Output of a DFT surrogate for possibly hypothetical materials.

formula & functional & interfacial energy σ [J m⁻²] \\
\hline
PdGe on top of ZnS(110) & ML-r2SCAN & 1.18 \\
WGe2 on InGaAs2(001) & ML-r2SCAN & 1.28 \\
NiSi2 on β-Ga2O3(100) & ML-r2SCAN & 0.50 \\
Pd3P on top of c-BN(110) & ML-r2SCAN & 3.70 \\
YCu2 on top of InGaP2(001) & ML-r2SCAN & -1.25 \\
HfSn on GaN(000-1) & ML-r2SCAN & -0.32 \\
Re on top of AlGaAs2(110) & ML-r2SCAN & 1.53 \\
ScZn on Si(001), with segregated Pt & ML-r2SCAN & -0.44 \\
Zn on top of H-terminated diamond(001) & ML-r2SCAN & 0.73 \\
Fe on 4H-SiC(0001) & ML-r2SCAN & 4.31 \\
W on top of BP(001) & ML-r2SCAN & 2.14 \\
Pd on top of ZnO(000-1) & ML-r2SCAN & 1.36 \\
CuSe2 on GaN(0001) & ML-r2SCAN & 1.14 \\
Nb3Au2 on β-Ga2O3(100) & ML-r2SCAN & -0.32 \\
NiBi2 on top of In2AsP(110) & ML-r2SCAN & 0.47 \\
MoIr on top of InAlP2(001) & ML-r2SCAN & 0.87 \\
La3Se4 on top of AlP(110) & ML-r2SCAN & 0.91 \\
NiSi2 on top of AlGaSb2(110) & ML-r2SCAN & 0.83 \\
Mo3Ga on top of Ge(111) & ML-r2SCAN & 1.33 \\
EuRh3 on 6H-SiC(0001) & ML-r2SCAN & 0.36 \\
ScH2 on top of AlGaN2(10-10) & ML-r2SCAN & 0.20 \\
Ta2AlC on β-Ga2O3(001) & ML-r2SCAN & -1.04 \\
Pt2Sn3 on Si(110), with segregated Zn & ML-r2SCAN & 0.59 \\
MgY on top of InAs(001) & ML-r2SCAN & -1.94 \\
NiB on top of Si(001) & ML-r2SCAN & 0.53 \\
Nb2AlC on O-terminated diamond(001) & ML-r2SCAN & -4.43 \\
Y3Si5 on top of SiGe(110) & ML-r2SCAN & 0.62 \\
Zr3Cu4Si2 on top of SiGe(001) & ML-r2SCAN & 0.56 \\
Zr6FeAl2 on 4H-SiC(000-1) & ML-r2SCAN & 1.13 \\
YCu2 on top of CdSe(10-10) & ML-r2SCAN & -1.22 \\
PtGe on top of diamond(001) & ML-r2SCAN & 4.21 \\
AgZn on top of AlGaN2(000-1) & ML-r2SCAN & 1.61 \\